Estimates for ideal, clean interfaces

estimated r2SCAN+rVV10 predicts that Os(0001) on a B-ended TaB2(0001) substrate (remark: this method has passed no lab check, and failed one on pairs that react) has a work of separation of 4.31 J/m².

estimated r2SCAN+rVV10 gives VB(010) grown on Sc3InN(110) a work of separation of 2.49 J/m².

estimated r2SCAN+rVV10 predicts that NbP(001) grown on AuZn(100) has a work of separation of 3.35 J/m².

estimated r2SCAN+rVV10 predicts that tetragonal MoO2(101) grown on TaSi2(0001) has a work of separation of 2.76 J/m².

estimated r2SCAN+rVV10 gives Pd(111) grown on CaO(100) (remark: this method failed a lab check: work of separation) a work of separation of 1.22 J/m².

estimated r2SCAN+rVV10 predicts that Ru(10-11) grown on Nb3Au(110) has a work of separation of 5.51 J/m².

estimated r2SCAN+rVV10 gives TaP(103) grown on Ir2P(100) a work of separation of 4.51 J/m².

estimated r2SCAN+rVV10 gives CaTiO3(010) grown on t-HfO2(100) a work of separation of 1.9 J/m².

estimated r2SCAN+rVV10 gives LaSe(100) grown on TmAu(111) a work of separation of 1.48 J/m².

estimated r2SCAN+rVV10 gives Fm-3m SrSe(100) on Pn-3m Ag2O(100) a work of separation of 1.33 J/m².

estimated r2SCAN+rVV10 predicts that MgAg(110) grown on TaGe2(10-11) has a work of separation of 2.08 J/m².

estimated r2SCAN+rVV10 gives NdGa2(10-12) grown on SnSe(010) [Cmcm] (remark: this method failed a lab check: work of separation) a work of separation of 1.35 J/m².